Approximate values: calculated results with some random noise added.

For B on C's site next to Si on C's site in C (Fd-3m), approximate r2SCAN gives the E_rel (lowest found at r = 2.95 Å, q = -1, zero at the nearest pair) as about -1.5 eV.
Note that the approximate r2SCAN upper limit of the migration energy for three-dimensional diffusion for Au migration by the interstitial mechanism in GeO2 (P42/mnm, rutile, charge +3) is 1.64 eV.
Q: What is the approximate HSE06 metastable acceptor level (0/-) below E_c for Si on C's site next to interstitial F in 4H-SiC (P63mc)? A: about 1.76 eV.
The approximate HSE06 result for the conduction band offset (Si0.75Ge0.25 relative to Si) of the Si0.75Ge0.25/Si(001) heterointerface (remark: the alloy is an ordered stand-in) is about -0.11 eV.
In the case of interstitial H in zinc-blende InP (F-43m), the metastable acceptor level (0/-) above E_v from approximate HSE06 is about 1.13 eV.
Within approximate r2SCAN, the free energy of grain boundary segregation for the Mo(Os) alloy at 400 K comes to -0.64 eV.
The approximate r2SCAN value of the segregation energy E_seg from the Si0.5Ge0.5 interior for Cl_i at the Si0.5Ge0.5/Si(001) heterointerface (1.69×10¹⁴ cm⁻²) (remark: the alloy is an ordered stand-in) is about -0.05 eV.
For S migration by the vacancy mechanism in AlAs (F-43m, zinc-blende, on As's site, paired with a vacancy of As, charge +2) (remark: The guest and the vacancy have formal charges of one sign, so they may repel, and be kept together only by the definition), the approximate r2SCAN highest transition state energy for dopant hopping is 2.20 eV.
